crystal & symmetry & theory & result \\
\hline
Nb4N3 & C2/c & ML-DFT-r2SCAN & cohesive energy E_c 6.9 eV per atom \\
tetragonal MgCo₅Zn₄ & P4/mmm, No. 123 & ML-DFT-r2SCAN & ε_2 at 1 eV excluding the intraband (Drude) term 29 \\
Ca2Mg4S3O3 & Cc & ML-r2SCAN+rVV10 & band gap pressure coefficient 37 meV/GPa \\
tetragonal W₅SiGe & P4/mmm, No. 123 & ML-DFT-r2SCAN & absorptive part ε_2 of the interband dielectric function averaged from 800 to 2500 nm 40 \\
V6Cu2Ge & Immm & ML-DFT-r2SCAN & V/N 13 Å^3/atom \\
orthorhombic Mn₂Be₃Fe₂ & Cmmm, No. 65 & ML-DFT-r2SCAN & highest magnetic moment on any atom 3.2 μB \\
monoclinic C₂₀H₁₂MnN₂O₄ & C2/c, No. 15 & ML-r2SCAN+rVV10 shifted to the HSE06 gap & birefringence in the long-wavelength limit 0.4 \\
KLuS₂(0001) covered by MoSe₂(0001), coincidence cell 2 & - & ML-r2SCAN+rVV10 with HSE06 band edges & E_c(MoSe₂) - E_c(KLuS₂) -2.7 eV \\